Estimated by a model fitted to DFT

[ML-predicted HSE06] YF3 (Pnma), Cr migration by the interstitial mechanism, orthorhombic, charge 0: migration barrier = 0.79 eV
[ML-predicted HSE06] low quartz (SiO2), (Mg(Si) + Be(i)) complex: pairing energy (isolated defects minus complex) for neutral pair from neutral constituents = 8.78 eV
[estimated HSE06] 2H-AlN, (Hf(Al) + Sn(Al)) complex: pairing energy (isolated defects minus complex) for (Hf(Al)-Sn(Al)) (q = -2) formed from Hf(Al) (q = -1) + Sn(Al) (q = -1) = 1.27 eV
[ML-estimated HSE06] Si-I, (Pt(Si) + Cl(i)) complex: pairing energy (isolated defects minus complex) for (Pt(Si)-Cl(i)) (q = 0) formed from Pt(Si) (q = -1) + Cl(i) (q = +1) = 1.23 eV